* Sr2BiRhO6 (space group I4/m, #87): ML-DFT-r2SCAN reflectance at a wavelength of 650 nm 27 %
* V21O8 (space group I4/m, #87): ML-DFT-r2SCAN phonon contribution to the Helmholtz free energy (T = 200 K) 50 meV/atom
* cubic K2SiF6(111)/tetragonal RbAlF4(001): ML-r2SCAN+rVV10 with HSE06 band edges barrier height for electrons going from the substrate to the film -0.7 eV
* YMgInS4 (space group Imma, #74): ML-DFT-r2SCAN electron effective mass mn* (density of states) 0.20 mₑ
* CaAlNbO5 (space group C2/c, #15), (110) slab, from the bulk band edges: ML-DFT-r2SCAN CBM depth below vacuum 3.2 eV
* SbI3F2 (space group I-4): ML-r2SCAN+rVV10 hole effective mass mh* in the (001) plane 2.3 mₑ
* Rb2MgTiP4 (space group C2/c, #15): ML-r2SCAN+rVV10 and r2SCAN elastic tensor component C44 17 GPa
* Zn2TiO4 (space group C2/m): ML-DFT-r2SCAN elastic tensor component C33 211 GPa